# Surrogate-model predictions for known or invented materials (not first-principles results)

Ba$_3$Al$_2$O$_6$ [No. 12] / ML-DFT-r2SCAN / directionally averaged lattice thermal conductivity κ$_l$ at 300 K for a monoisotopic composition (Peierls–Boltzmann equation, r2SCAN) 2.00 W m-1 K-1
Zn$_{14}$Hg$_7$Te$_{21}$P$_4$S$_6$ [No. 36], calculated at 300 K / ML-r²SCAN+rVV10 / lattice thermal conductivity κ$_{pure}$ of isotopically pure material 0.69 W m-1 K-1
ordered Cd$_{0.5}$Zn$_{0.5}$Sb [No. 14], temperature: 300 / ML-DFT-r2SCAN / directionally averaged lattice thermal conductivity κ$_l$ at 300 K for a monoisotopic composition (Peierls–Boltzmann equation, r2SCAN) 1.10 W m-1 K-1
RaInGeH [P3m1] / ML-DFT-r2SCAN / directionally averaged lattice thermal conductivity κ$_l$ at 300 K for a monoisotopic composition (Peierls–Boltzmann equation, r2SCAN) 5.0 W m-1 K-1
Pb$_2$WTeSe$_8$ [No. 14], calculated at 300 K / ML-DFT-r2SCAN / lattice thermal conductivity κ$_{pure}$ of isotopically pure material 0.58 W m-1 K-1
ordered Ba$_{1.5}$Ca$_{0.5}$In$_2$O$_5$ [No. 2], calculated at 300 K / ML-DFT-r2SCAN / lattice thermal conductivity κ$_{pure}$ of isotopically pure material 1.93 W m-1 K-1
Ca$_2$TiZnSi$_4$O$_{13}$ [No. 4], calculated at 300 K / ML-DFT-r2SCAN / lattice thermal conductivity κ$_{pure}$ of isotopically pure material 1.87 W m-1 K-1
Mg$_2$PdO$_4$ [No. 74], calculated at 300 K / ML-DFT-r2SCAN / lattice thermal conductivity κ$_{pure}$ of isotopically pure material 37 W m-1 K-1
CaLaMnSbO$_6$ [No. 7], calculated at 300 K / ML-DFT-r2SCAN / lattice thermal conductivity κ$_{pure}$ of isotopically pure material 3.5 W m-1 K-1
ZnV$_2$O$_6$ [No. 11], calculated at 300 K / ML-r²SCAN+U / lattice thermal conductivity κ$_{pure}$ of isotopically pure material 3.10 W m-1 K-1
Rb$_2$InHCl$_6$ [No. 8] / ML-r²SCAN+rVV10 / directionally averaged lattice thermal conductivity κ$_l$ at 300 K for a monoisotopic composition (Peierls–Boltzmann equation, r2SCAN) 0.44 W m-1 K-1
SrGaS3 [R3m] / ML-DFT-r2SCAN / directionally averaged lattice thermal conductivity κ$_l$ at 300 K for a monoisotopic composition (Peierls–Boltzmann equation, r2SCAN) 1.94 W m-1 K-1
Sr$_5$Bi$_2$Se$_2$S$_6$ [No. 164], calculated at 300 K / ML-r²SCAN+rVV10 / lattice thermal conductivity κ$_{pure}$ of isotopically pure material 2.94 W m-1 K-1
BSe [No. 166], calculated at 300 K / ML-r²SCAN+rVV10 / lattice thermal conductivity κ$_{pure}$ of isotopically pure material 120 W m-1 K-1
HgGa$_4$P$_4$S [No. 160], calculated at 300 K / ML-DFT-r2SCAN / lattice thermal conductivity κ$_{pure}$ of isotopically pure material 7.0 W m-1 K-1
SrInAlTe4 [P4/nbm], at 300 K / ML-r²SCAN+rVV10 / lattice thermal conductivity κ$_{pure}$ of isotopically pure material 1.67 W m-1 K-1
ordered Ga$_{0.875}$Al$_{0.125}$P [No. 216] / ML-DFT-r2SCAN / directionally averaged lattice thermal conductivity κ$_l$ at 300 K for a monoisotopic composition (Peierls–Boltzmann equation, r2SCAN) 66 W m-1 K-1
ordered Mg$_{0.25}$Cd$_{0.75}$Sb$_{0.5}$As$_{1.5}$ [No. 1], temperature: 300 / ML-DFT-r2SCAN / directionally averaged lattice thermal conductivity κ$_l$ at 300 K for a monoisotopic composition (Peierls–Boltzmann equation, r2SCAN) 4.7 W m-1 K-1
Sc$_3$Nb$_2$Al$_6$In$_3$O$_{23}$ [No. 1], calculated at 300 K / ML-DFT-r2SCAN / lattice thermal conductivity κ$_{pure}$ of isotopically pure material 5.6 W m-1 K-1
Ga$_2$TeSe$_2$ [No. 109] / ML-DFT-r2SCAN / directionally averaged lattice thermal conductivity κ$_l$ at 300 K for a monoisotopic composition (Peierls–Boltzmann equation, r2SCAN) 3.07 W m-1 K-1
CuSc$_2$O$_4$ [No. 227] / ML-r²SCAN+rVV10 / directionally averaged lattice thermal conductivity κ$_l$ at 300 K for a monoisotopic composition (Peierls–Boltzmann equation, r2SCAN) 5.7 W m-1 K-1
Mn$_2$BeSi$_3$ [No. 18], temperature: 300 / ML-DFT-r2SCAN / directionally averaged lattice thermal conductivity κ$_l$ at 300 K for a monoisotopic composition (Peierls–Boltzmann equation, r2SCAN) 14.2 W m-1 K-1
PbGeTe$_2$ [No. 160] / ML-r²SCAN+rVV10 / directionally averaged lattice thermal conductivity κ$_l$ at 300 K for a monoisotopic composition (Peierls–Boltzmann equation, r2SCAN) 1.10 W m-1 K-1
BaSrRaP2 [Cmc21] / ML-r²SCAN+rVV10 / directionally averaged lattice thermal conductivity κ$_l$ at 300 K for a monoisotopic composition (Peierls–Boltzmann equation, r2SCAN) 1.22 W m-1 K-1